Estimates, from a fitted model

ML-estimated point of fusion [K]
CMo is 2913
Fe₂O₁₂Se₃Te is 966
PrSi₆ is 1255
Fm-3m CeI₆Rb₃ is 895
Si₀.₄Sn₀.₆ is 780
AlCo₂Yb₂ is 1137
Br₆K₃La is 895
CeV2 is 1264
NaH3F4 is 335
Br₂Cl₃CsMgTl₂ is 701
P2/c TiAg(PO3)2 is 1174
Ga₄PbSn₃ is 434
AlC₁₂F₁₅ is 436
Pr₂S₅Ti is 1742
CdIrO₆W is 1353
Fm-3m H₆K₃Tb is 973
Cs₀.₅₁Rb₁.₄₉TeBr₆ is 927
Rh₂SbZn is 1568
Rb₀.₄₅Cs₀.₅₅Cl is 888
O₄PbTe is 1266
Al₈Au₄Yb is 1344
BaZn is 877
Ti₀.₇₁In₀.₂₉O₁.₉₀₀₉ is 1861
KN is 697